Machine-learning estimates, not calculations

Crystal & Functional & Remark & Work of separation [J/m²] \\
\hline
R-3m cadmium cyanamide (01-12) covered by Pnma platinum silicide (011) & ML-r2SCAN+rVV10 & this method failed a lab check: work of separation & 1.11 \\
P4/mmm iron platinum (101) covered by Fm-3m lutetium monosulfide (100) & ML-r2SCAN+rVV10 & - & 2.51 \\
Fm-3m tantalum nitride (100) covered by P4/mbm yttrium tetraboride (001) & ML-r2SCAN+rVV10 & - & 2.26 \\
R-3m Ti5Al2C3(0001) on R-3m KLaO2(10-14) & ML-r2SCAN+rVV10 & this method failed a lab check: work of separation & 1.3 \\
I4/mmm TiGa3(001) on Im-3m Li(100) & ML-r2SCAN+rVV10 & - & 2.09 \\
P6₃/mmc palladium monotelluride (10-11) covered by Pm-3m TmAu (110) & ML-r2SCAN+rVV10 & - & 2.23 \\
Fddd TiGe2(001) on Fm-3m KCl(100) & ML-r2SCAN+rVV10 & this method failed a lab check: work of separation & 0.44 \\
P63/mmc AuSn(10-11) on P63/mmc Sr(10-10) & ML-r2SCAN+rVV10 & - & 2.11 \\
I-42d copper indium telluride (103) covered by Fm-3m cesium hydride (110) & ML-r2SCAN+rVV10 & - & 0.74 \\
P6/mmm TiB2(10-11) on R-3m Y2C(0001) & ML-r2SCAN+rVV10 & - & 2.83 \\
Pna2₁ lithium triborate (100) covered by P4₁2₁2 silica (001) & ML-r2SCAN+rVV10 & - & 1.8 \\
Pmmn Cu₃Al (001) covered by Pm-3m HfRu (100) & ML-r2SCAN+rVV10 & - & 3.92 \\
R-3c gallium oxide (01-12) covered by Cmc2₁ disilicon dinitride oxide (100) & ML-r2SCAN+rVV10 & - & 3.29 \\
Pnma scandium aluminate (100) covered by Fm-3m terbium nitride (100) & ML-r2SCAN+rVV10 & - & 1.47 \\
Pnma germanium monosulfide (100) covered by Fm-3m hafnium nitride (100) & ML-r2SCAN+rVV10 & this method failed a lab check: work of separation & 1.2 \\
P-6m2 tantalum nitride (10-11) covered by Pm-3m HoTl (100) & ML-r2SCAN+rVV10 & - & 3.57 \\
Fd-3m lutetium titanate (100) covered by Fm-3m potassium bromide (100) & ML-r2SCAN+rVV10 & - & 0.5 \\
Fm-3m Cu(100) on Cmcm LaRh(001) & ML-r2SCAN+rVV10 & - & 2.47 \\
P4/mmm CoPt (001) covered by Pm-3m LaPb₃ (110) & ML-r2SCAN+rVV10 & - & 2.64 \\
Pnma Sr₃GeO (100) covered by Pm-3m rubidium auride (110) & ML-r2SCAN+rVV10 & - & 0.73 \\
Fm-3m scandium monosulfide (100) covered by P-3m1 Sb₂Te (0001) & ML-r2SCAN+rVV10 & - & 0.67 \\
I-4 Ni3P(100) on P63/mmc SrAgP(10-14) & ML-r2SCAN+rVV10 & this method failed a lab check: work of separation & 2.04 \\
P4₂/mnm titanium dioxide (100) covered by Fm-3m cobalt (100) & ML-r2SCAN+rVV10 & this method failed a lab check: work of separation & 1.3 \\
I4/mmm dysprosium oxytelluride (103) covered by P-4m2 InGaP₂ (100) [zincblende (110)] & ML-r2SCAN+rVV10 & - & 0.76 \\
P6/mmm ThIr₅ (0001) covered by Pbcn ditungsten carbide (010) & ML-r2SCAN+rVV10 & - & 5.61 \\
I4/mmm Ba₄Sb₂O (101) covered by R-3m Sr₃P₂O₈ (0001) & ML-r2SCAN+rVV10 & - & 0.86 \\
P6/mmm TiB2(10-12) on Cmcm CaAg(010) & ML-r2SCAN+rVV10 & - & 2.26 \\
P4₂/nmc zirconia (001) covered by I-42d silica (110) & ML-r2SCAN+rVV10 & - & 2.8 \\
Fm-3m neodymium monotelluride (100) covered by P6₃/mmc lanthanum (0001) & ML-r2SCAN+rVV10 & - & 1.35 \\
Pmmn CuTe(001) on Fm-3m PbF2(110) & ML-r2SCAN+rVV10 & this method failed a lab check: work of separation & 0.24 \\
P6₃mc zinc sulfide (10-10) [4H polytype] covered by Pm-3m YZn (100) & ML-r2SCAN+rVV10 & this method failed a lab check: work of separation & 2.09 \\
Fm-3m Pd(100) on Fd-3m LaRu2(100) & ML-r2SCAN+rVV10 & - & 3.99 \\